ML-DFT (r2SCAN) gives Sr2MgP3 [R-3m] a 633 nm reflectance of 28.5 %.
ML-r2SCAN+rVV10 predicts that orthorhombic Ge3Bi2Sb6 [#25] has an ε_2^inter(5 eV) of 5.24.
ML-DFT (r2SCAN) gives monoclinic SnAgAu4 [#12] a second-order elastic constant C33 of 146 GPa.
ML-r2SCAN+rVV10 gives orthorhombic La2Ag2Bi [#65] a second-order elastic constant C66 of 24.8 GPa.